# Neural-network predictions for known or invented materials (not first-principles results)

When a single niobium impurity atom in Ru (Im-3m, cubic) is calculated with ML-r2SCAN meta-GGA, the dissolution energy from the elemental solute is -1.03 eV. When a single calcium impurity atom in Zr (P63/mmc, hexagonal) is calculated with ML-r2SCAN meta-GGA, the dissolution energy from the elemental solute is 1.10 eV. When a single platinum impurity atom in Sr (Im-3m, cubic) is calculated with ML-r2SCAN meta-GGA, the dissolution energy from the elemental solute is -1.06 eV. We ran ML-r2SCAN meta-GGA on a single tin impurity atom in Rh and found that its dissolution energy from the elemental solute is -0.70 eV. When a dilute Ti solute in Ni (Fm-3m) is calculated with ML-r2SCAN meta-GGA, the dissolution energy from the elemental solute is -1.45 eV. We ran ML-r2SCAN meta-GGA on a single manganese impurity atom in W (Pm-3n, cubic) and found that its dissolution energy from the elemental solute is 0.48 eV. We ran ML-r2SCAN meta-GGA on a single gold impurity atom in Ta (Im-3m, cubic) and found that its dissolution energy from the elemental solute is -0.37 eV. We ran ML-r2SCAN meta-GGA on a single zinc impurity atom in Si (I41/amd, tetragonal) and found that its dissolution energy from the elemental solute is 0.65 eV. We ran ML-r2SCAN meta-GGA on a dilute Te solute in Nb (Im-3m) and found that its dissolution energy from the elemental solute is -0.65 eV. We ran ML-r2SCAN meta-GGA on a single bismuth impurity atom in Zn (P63/mmc, hexagonal) and found that its dissolution energy from the elemental solute is 1.40 eV. When a single cobalt impurity atom in bcc Au is calculated with ML-r2SCAN meta-GGA, the dissolution energy from the elemental solute is 0.64 eV. When a single manganese impurity atom in Ag (P63/mmc, hexagonal) is calculated with ML-r2SCAN meta-GGA, the dissolution energy from the elemental solute is 0.23 eV. When a single ruthenium impurity atom in Cu is calculated with ML-r2SCAN meta-GGA, the dissolution energy from the elemental solute is 1.06 eV.